Surrogate-model predictions

BaSiO3(001)/ZnF2(101) interface by estimated r2SCAN+rVV10 => work of separation 1.11 J/m²